- monoclinic bismuth(III) sulfate [C2/c, no. 15]: ML-r2SCAN average linear thermal expansion coefficient at 300 K 13.4 10⁻⁶/K
- cubic Y-Mn-In-Pd compound Y₇MnIn₃Pd₂₇ [Im-3m, no. 229]: ML-r2SCAN, quasi-harmonic to first order r²SCAN orientation-averaged coefficient of linear thermal expansion at 300 K 12.4 10⁻⁶/K
- tetragonal manganese gallium selenide [I-42m, no. 121]: ML-r2SCAN, quasi-harmonic to first order r²SCAN orientation-averaged coefficient of linear thermal expansion at 300 K 8.1 10⁻⁶/K
- orthorhombic strontium gallium oxide (SrGa₄O₇) [Ima2, no. 46]: ML-r2SCAN average linear thermal expansion coefficient at 300 K 5.8 10⁻⁶/K
- cubic chromium titanium carbide (CrTiC₂) [Fm-3, no. 202]: ML-r2SCAN, quasi-harmonic to first order r²SCAN orientation-averaged coefficient of linear thermal expansion at 300 K 6.9 10⁻⁶/K
- monoclinic KGaP₄O₁₂ [C2/m, no. 12]: ML-r2SCAN, quasi-harmonic to first order r²SCAN orientation-averaged coefficient of linear thermal expansion at 300 K 11.0 10⁻⁶/K
- Cu2HgGeTe2S2 [Amm2]: ML-r2SCAN, quasi-harmonic to first order r²SCAN orientation-averaged coefficient of linear thermal expansion at 300 K 10.9 10⁻⁶/K
- trigonal molybdenum nitride (Mo₁₉N₂₇) [P31m, no. 157]: ML-r2SCAN, quasi-harmonic to first order r²SCAN orientation-averaged coefficient of linear thermal expansion at 300 K 4.9 10⁻⁶/K
- monoclinic strontium magnesium cadmium phosphide (SrMgCdP₂) [C2/m, no. 12]: ML-r2SCAN+rVV10 average linear thermal expansion coefficient at 300 K 12.3 10⁻⁶/K
- Ag6Sb6Se13 [Pm]: ML-r2SCAN+rVV10 average linear thermal expansion coefficient at 300 K 13.7 10⁻⁶/K
- triclinic Li₂Pu₂In₂Ni₇O₁₈ [P1, no. 1]: ML-r2SCAN+U average linear thermal expansion coefficient at 300 K 8.4 10⁻⁶/K
- Ca4B6O13 [I-43m]: ML-r2SCAN, quasi-harmonic to first order r²SCAN orientation-averaged coefficient of linear thermal expansion at 300 K 3.5 10⁻⁶/K
- rhombohedral ZnGeF₄ [R-3m, no. 166]: ML-r2SCAN, quasi-harmonic to first order r²SCAN orientation-averaged coefficient of linear thermal expansion at 300 K 24.8 10⁻⁶/K
- Bi2O(SO3)(SO4) [C2/c]: ML-r2SCAN+rVV10, quasi-harmonic to first order r²SCAN orientation-averaged coefficient of linear thermal expansion at 300 K 17.1 10⁻⁶/K
- rhombohedral B₁₈O₂₁N₄ [R32, no. 155]: ML-r2SCAN, quasi-harmonic to first order r²SCAN orientation-averaged coefficient of linear thermal expansion at 300 K 2.5 10⁻⁶/K
- cubic manganese ditelluride [Pa-3, no. 205]: ML-r2SCAN, quasi-harmonic to first order r²SCAN orientation-averaged coefficient of linear thermal expansion at 300 K 14.1 10⁻⁶/K
- orthorhombic Si₂P [Pmm2, no. 25]: ML-r2SCAN average linear thermal expansion coefficient at 300 K 4.4 10⁻⁶/K
- trigonal Ti-Ta-Cr compound TiTa₃Cr₈ [P3m1, no. 156]: ML-r2SCAN average linear thermal expansion coefficient at 300 K 5.3 10⁻⁶/K
- tetragonal Mn-Cu-Al compound MnCuAl₂ [P4/mmm, no. 123]: ML-r2SCAN, quasi-harmonic to first order r²SCAN orientation-averaged coefficient of linear thermal expansion at 300 K 15.0 10⁻⁶/K
- hexagonal scandium lutetium telluride (Sc₂LuTe) [P6₃/mmc, no. 194]: ML-r2SCAN, quasi-harmonic to first order r²SCAN orientation-averaged coefficient of linear thermal expansion at 300 K 12.1 10⁻⁶/K
- rhombohedral aluminum gallium cobalt nitride (Al₇Ga₈CoN₁₆) [R-3m, no. 166]: ML-r2SCAN average linear thermal expansion coefficient at 300 K 5.5 10⁻⁶/K
- LaZrO2N [Pnma]: ML-r2SCAN, quasi-harmonic to first order r²SCAN orientation-averaged coefficient of linear thermal expansion at 300 K 8.3 10⁻⁶/K
- cubic KLiBaZnF₆ [F-43m, no. 216]: ML-r2SCAN, quasi-harmonic to first order r²SCAN orientation-averaged coefficient of linear thermal expansion at 300 K 26.5 10⁻⁶/K
- monoclinic Nb-Zn-Au compound Nb₄Zn₃Au₂ [C2, no. 5]: ML-r2SCAN, quasi-harmonic to first order r²SCAN orientation-averaged coefficient of linear thermal expansion at 300 K 10.2 10⁻⁶/K